Estimates, from a fitted model

Columns: ML-estimated cell parameter a [Angstrom]; ML-estimated average volume per atom [Å³ per atom]; ML-estimated bulk modulus [GPa]
cubic InNbOs (F-43m, no. 216) 6.41 18.08 200
cubic HfWTaMnCrC₅ (Fm-3m, no. 225) 4.340 10.41 283
Sc1.8Rh0.2Te3 (R-3m) 8.22 27.9 45.0
tetragonal HfPb (P4/mmm, no. 123) 3.693 22.9 96
trigonal Pb₂Bi₂Te₂Se₃ (P-3m1, no. 164) 4.296 30.6 43.0
cubic Ti₀.₅₂Zr₀.₄₈C (Fm-3m, no. 225) 4.225 11.79 227
cubic ZrNi₃B (Pm-3m, no. 221) 4.656 11.58 184
Ba3Sm2P7Cu9 (P-6) 8.88 18.55 80
cubic Cs₂KLiF₆ (Fm-3m, no. 225) 8.03 18.56 25.3
cubic LiPd₀.₅Pt₁.₅Pb (Fm-3m, no. 225) 6.72 16.35 123
V2Al0.808Si19.392 (Fd-3m) 10.23 17.71 104
NiMoN2 (P63/mmc) 2.884 9.30 249
cubic Ca₂LiSiCl₃N₂ (Fd-3m, no. 227) 9.34 17.39 55
trigonal ReAuCl₆ (P-31c, no. 163) 7.20 25.6 14.8
tetragonal SmGa₄Cd₂ (I4/mmm, no. 139) 7.76 20.5 68
rhombohedral TlSbTeS (R-3m, no. 166) 4.283 29.3 31.0
YHg12 (I4/mmm) 8.69 23.3 43.3
rhombohedral ScH₃Si₃O₆ (R-3c, no. 167) 11.17 13.01 35.8
tetragonal PrSbS (P4/nmm, no. 129) 4.155 25.3 72
trigonal CaPrPO₅ (P3₁21, no. 152) 7.39 13.01 109
rhombohedral Fe₀.₉₂Sn₀.₀₈O (R-3m, no. 166) 4.234 10.57 153
cubic Tm₃Tl (Pm-3m, no. 221) 5.020 27.2 57
tetragonal GdPtIn₅ (P4/mmm, no. 123) 4.590 23.2 74
K2InGaO4 (P-3m1) 3.473 14.01 100
cubic Ba₀.₄₂Ni₄P₉.₈₈Sn₂.₁₂ (Im-3, no. 204) 9.11 16.54 110
hexagonal LuMn₆Ga₀.₈Ge₅.₂ (P6/mmm, no. 191) 5.089 14.79 123
hexagonal HfInRh (P-62c, no. 190) 7.52 18.51 146
hexagonal CuKBrO (P6₃mc, no. 186) 4.520 22.5 24.8
EuNi2Si2 (I4/mmm) 4.015 15.85 106
tetragonal AlMoH₃WO₇ (P4₃, no. 78) 6.45 9.31 122
cubic RhGeNiEr (Fm-3m, no. 225) 6.98 15.96 143
KCeSe2O6F (R-3m) 6.265 16.08 43.2